Output of a DFT surrogate for real and hypothetical materials:

[ML-r²SCAN+rVV10 with HSE06 band edges] Fm-3m MnN(100) on Cmc21 Rb2S3(110) (remark: this method failed a lab check): electron injection barrier = 1.07 eV
[ML-r²SCAN+rVV10 with HSE06 band edges] monoclinic Ni5Ge3(110) on a cubic Tl2PtCl6(100) substrate (remark: this method failed a lab check): electron injection barrier = 0.51 eV
[ML-r²SCAN+rVV10 with HSE06 band edges] cubic TaC(100) on a trigonal Si3N4(10-10) substrate (remark: this method failed a lab check): electron injection barrier = 3.88 eV
[ML-r²SCAN+rVV10 with HSE06 band edges] L12 NbRh3(110) on a monoclinic InGa3N4(010) [wurtzite (11-20)] substrate (remark: this method failed a lab check): electron injection barrier = 0.48 eV